Properties predicted by machine learning:

With ML-r2SCAN+rVV10, we obtain for Ba2AgGe3 (Cmcm) a heat of formation of -0.57 eV per atom.

With ML-r2SCAN+rVV10, we obtain for AsSbO4 (Pnna) a heat of formation of -1.38 eV per atom.